ML estimates (not first-principles results).

With ML-r2SCAN+rVV10, we obtain for ZnAlYOxNy glass (Zn:Al:Y = 50:35:15, O:N = 78:22) (remark: a learned potential made the glass) an E of 114 GPa.

Calculations on Ca2Au3In6 [R-3] with ML-DFT (r2SCAN) yield a shear modulus of 21.1 GPa.

Calculations on Au in dilute solid solution in fcc cobalt with ML-DFT (r2SCAN) yield an enthalpy of dissolution of the solute from its elemental form of 1.17 eV.

With ML-r2SCAN+rVV10, we obtain for monoclinic Sr3Ce2UP6 [C2/m] an intraband plasma frequency of 0.63 eV.

Calculations on Si0.67Al0.28Mg0.05O1.81 glass with ML-r2SCAN+rVV10 (remark: a learned potential made the glass) yield an E of 79 GPa.

With ML-DFT (r2SCAN), we obtain for a (110)-oriented surface of tetragonal B2MoO6 [P42/mnm] an IP of 7.76 eV.

Calculations on the Pd(111)/1L TiS3 junction with ML-r2SCAN+rVV10 yield an unrelaxed work of adhesion of 1.71 J m-2.

Calculations on monoclinic Ga2Ni2S5 [C2/c] with ML-PBEsol+U (remark: without LO-TO splitting) yield a maximum zone-center phonon frequency (no LO-TO splitting) of 397 cm-1.

Calculations on orthorhombic Zn5OS4 [Cmc21] with ML-r2SCAN+rVV10 yield a static εr of 9.1.

Calculations on monoclinic CrMnF6 [C2/m] with ML-r2SCAN+U yield an electron band mass of 2.9 m0.

Calculations on K7TiClO14 [Cmm2] with ML-DFT (r2SCAN) yield a hole effective mass of 22.0 m0.

Calculations on a (11-20)-oriented surface of rhombohedral Al5BiAs4 [R3m] with ML-r2SCAN+rVV10 yield a surface energy σ of 0.78 J m-2.